Rough figures, taken from calculations and perturbed at random

1. m-ZrO2, Al on Zr's site next to Ga on Zr's site: approximate HSE06 ε(0/-2) above the valence band maximum 1.66 eV
2. CaF2 (space group Fm-3m), O_F-H_i pair: approximate HSE06 pair binding energy at total charge -2 -0.14 eV
3. monoclinic HfO2, interstitial O: approximate HSE06 ε(0/-2) referenced to the valence band edge 2.04 eV
4. wurtzite AlN, nearest-neighbor pair of C substituting for N and a Be atom occupying an Al site: approximate HSE06 stabilization energy of the pair in Be_Al(-1) + C_N(-1) → Be_Al–C_N(-2) -0.53 eV
5. HfSiO4 (space group I41/amd), V_O defect paired with the N_O substitutional defect at nearest-neighbour distance: approximate HSE06 energy of the +2/+1 transition above the valence band top 2.17 eV
6. α-Al2O3, complex of C replacing an Al atom and a Ga atom occupying an Al site: approximate HSE06 (remark: C_Al–Ga_Al(-1) has rearranged away from the named sites; C_Al–Ga_Al(-4) has rearranged away from the named sites; the host may rearrange around C_Al–Ga_Al(-4); C_Al–Ga_Al(-4) may not be converged) ε(-1/-4) − E_V 6.05 eV
7. silicon, Hf_i [0], unpaired electrons: 2: approximate HSE06 (remark: If the spin changes on the way, to 0 unpaired electrons, the barrier in HSE06 could be as low as 2.17 eV) migration enthalpy (in all three dimensions) 2.51 eV
8. α-quartz SiO2 (space group P3221), S on O's site next to interstitial Cu: approximate HSE06 (remark: the host may rearrange around S_O–Cu_i(-1)) thermodynamic +1/-1 level above the valence band 5.83 eV
9. β-Ga2O3, Li at a site normally held by Ga directly beside substitutional Zr on the Ga site: approximate HSE06 binding energy in the neutral charge state 4.01 eV
10. wurtzite ZnO, Mg_Zn-Si_Zn complex: approximate HSE06 binding energy of the neutral pair 0.35 eV
11. cubic Y2O3, N_O substitution beside hafnium at an yttrium site: approximate HSE06 (remark: Hf_Y–N_O(+5) may not be converged) pair binding energy (Hf_Y(+1) + N_O(+4) → Hf_Y–N_O(+5)) -1.14 eV
12. periclase (MgO), B_Mg-V_Mg pair: approximate HSE06 CBM-referenced depth of ε(+1/0) 6.05 eV
13. wurtzite GaN, extra Li atom between lattice sites as a nearest neighbour of one Ca atom in place of a host Ga atom: approximate HSE06 transition level for +1/0 relative to the VBM 0.06 eV
14. La2O3, F_O bound to a nearest-neighbour O vacancy with charge +3, hexagonal: approximate r2SCAN (remark: The guest and the vacancy have formal charges of one sign, so they may repel, and be kept together only by the definition) hopping barrier for long-range diffusion (within the (0 0 1) plane) 0.55 eV
15. cubic Sc2O3 (space group Ia-3), 1NN complex of the V_O defect with a vacant O site: approximate HSE06 (remark: at or just beyond a band edge in HSE06) location of ε(-1/-2) above the valence band edge 5.6 eV
16. 4H-SiC, nearest-neighbour pair of the F interstitial and B at a site normally held by C: approximate HSE06 (0/-2) level measured from the valence band maximum 2.22 eV
17. C (space group Fd-3m), B_C substitutional defect as a nearest neighbour of a vacant C site: approximate HSE06 binding energy (positive if they attract) (B_C(-1) + v_C(-1) → B_C–v_C(-2)) -0.59 eV
18. W, C(i), bcc: approximate r2SCAN migration barrier (in all three dimensions) 1.2 eV
19. β-Si3N4, Al_Si substitutional defect as a nearest neighbour of the H_i defect: approximate HSE06 thermodynamic 0/-2 level above the valence band 3.99 eV
20. zinc-blende InP (space group F-43m), Se_P-Sn_In pair: approximate HSE06 (+1/0) level measured from the valence band maximum 0.79 eV
21. AlAs, Mg(Al) diffusing via V(Al) carrying total charge -4, zinc-blende: approximate r2SCAN (remark: The guest and the vacancy have formal charges of one sign, so they may repel, and be kept together only by the definition; In r2SCAN a form with the empty site further from the guest, or the host further rearranged, lies up to 0.3 eV below the lowest compact form; The r2SCAN search in 216 sites also met a path whose top is at only about 1.5 eV) migration barrier (in all three dimensions) 1.8 eV
22. GeO2 (space group P42/mnm), interstitial Br diffusion, rutile, charge -1: approximate r2SCAN migration enthalpy (in all three dimensions) 1.66 eV
23. diamond-cubic Ge (space group Fd-3m), vacancy of Ge next to interstitial Li: approximate HSE06 (remark: the atom fills the vacancy) complex binding energy, v_Ge(-4) + Li_i(+1) → v_Ge–Li_i(-3) 1.33 eV
24. zinc-blende ZnS (space group F-43m), Ag_Zn-Al_Zn complex: approximate HSE06 E_B (neutral) 3.04 eV
25. cubic BN, V_B defect next to one C atom in place of a host N atom: approximate HSE06 (remark: C_N–v_B can rearrange into a lower defect) location of ε(0/-1) above the valence band edge 1.64 eV
26. Hf0.5Zr0.5O2 in hafnia's polar orthorhombic form, with Hf and Zr in alternate (001) planes, N_O-N_O complex: approximate HSE06 binding energy of the complex formed via N_O(+1) + N_O(+2) → N_O–N_O(+3) 2.82 eV
27. 2H-WS2, N on S's site next to Re on W's site: approximate HSE06 (remark: the donor level of Re_W is probably too deep) binding energy for E_F pinned at mid-gap 0.82 eV
28. crystalline InGaZnO4, with Ga and Zn ordered in rows, F at an interstitial site in the first coordination shell of Sn on the In sublattice: approximate HSE06 (remark: Sn_In–F_i(+2) can rearrange into a lower defect; Sn_In–F_i(+1) is lower with its parts further apart; the host may rearrange around Sn_In–F_i(+1); Sn_In–F_i can rearrange into a lower defect) transition level above valence band (+2/+1) -0.12 eV
29. LiTaO3 (space group R3c), Mn interstitial in the +2 charge state, rhombohedral, unpaired electrons: 5: approximate r2SCAN activation energy for migration (in all three dimensions) 2.22 eV
30. bulk 2H-WSe2, nitrogen substituting for selenium paired with niobium at a tungsten site: approximate HSE06 -1/-2 ionization level above the VBM 0.61 eV
31. zinc-blende SiGe (space group F-43m), As on Si's site next to Sb on Si's site, an ordered alloy: approximate HSE06 complex binding energy for total charge +2 -0.51 eV
32. zinc-blende GaAs, 1NN complex of substitutional Cu on the Ga site with the O_As substitutional defect: approximate HSE06 neutral binding energy 1.65 eV